# A fitted model's guesses for real and hypothetical materials (not first-principles results)

We ran ML-r2SCAN+rVV10 on melt-quenched amorphous Si<sub>0.9</sub>B<sub>0.05</sub>Mg<sub>0.05</sub>O<sub>1.38</sub>N<sub>0.37</sub> (remark: a learned potential made the glass) and found that its elastic modulus is 96 GPa.
We ran ML-r2SCAN+rVV10 on amorphous Zn52Mg35Ge10Sn3 oxide (remark: a learned potential made the glass) and found that its density ρ is 4.64 g/cc.
When Ti<sub>4</sub>O<sub>5</sub>(101) deposited on Sc<sub>2</sub>Si<sub>2</sub>O<sub>7</sub>(010) is calculated with ML-r2SCAN+rVV10 with HSE06 band edges (remark: this method failed a lab check), the Schottky barrier height for electrons is 1.52 eV.
We ran ML-r2SCAN+rVV10 on InSe monolayer supported on Ru(11-20) and found that its unrelaxed W<sub>sep</sub> is 4.27 J/m².
When sulfur substituting for phosphorus (SP) in SrP<sub>3</sub> in C2/m is calculated with ML-HSE06 (remark: further charges may be stable), the (+/0) level relative to the valence band maximum is 0.61 eV.
We ran ML-r2SCAN+rVV10 with HSE06 band edges on a selenium monovacancy (VSe) in Ca<sub>4</sub>Tm<sub>4</sub>SeS<sub>9</sub> in R-3 (remark: further charges may be stable; 4f levels left out) and found that its (+/0) level relative to the valence band maximum is 2.49 eV.
When FePt<sub>2</sub>SbO<sub>8</sub> in P31c is calculated with ML-r2SCAN+U, the shear modulus μ is 92 GPa.
When the YGa<sub>2</sub>/6H-SiC(0001) interface is calculated with ML-r2SCAN, the areal energy density of the interface is 1.73 J/m².